Surrogate-model predictions

3C-silicon carbide, V_C-mediated La_C diffusion, q=+3 by ML-predicted r²SCAN -> migration barrier 6.15 eV
rhombohedral lanthanum aluminate, Ge diffusing interstitially, q=+2 by ML-estimated r²SCAN -> migration barrier 1.62 eV